Surrogate-model predictions

- monoclinic HfO2, oxygen-vacancy-assisted migration of oxygen-site nitrogen, q = +1: ML-predicted r²SCAN migration barrier 2.31 eV